{"formula": "amorphous Sn10Se90", "xc": "ML-r2SCAN+rVV10", "remark": "a learned potential made the glass", "volumetric mass density [g/cc]": 4.40}
{"formula": "BeSnTe2", "sg": "#156", "xc": "ML-hybrid DFT (HSE06)", "estimated E_gap [eV]": 0.99}
{"formula": "ZrTa2V4AsC3", "sg": "Cmcm", "xc": "ML-DFT (r2SCAN)", "estimated E_gap [eV]": 0.00}
{"formula": "V2Ti3H", "sg": "#160", "case": "(0001) facet", "xc": "ML-DFT-PBEsol", "surface energy per unit area [J/m^2]": 1.92}
{"formula": "Gd3SiHI2", "sg": "#214", "xc": "ML-r2SCAN+rVV10", "plasma frequency ωp [eV]": 1.24}
{"formula": "Al4CoNiOs2", "sg": "#225", "case": "(111) facet", "xc": "ML-DFT (r2SCAN)", "work function Φ [eV]": 4.57}
{"formula": "Os(0001)/SnSe monolayer", "xc": "ML-r2SCAN+rVV10 with HSE06 band edges", "remark": "this method failed a lab check", "n-SBH [eV]": 0.72}
{"formula": "CrRuSi3", "sg": "P-4c2", "case": "(112) surface", "xc": "ML-DFT (r2SCAN)", "work function Φ [eV]": 4.58}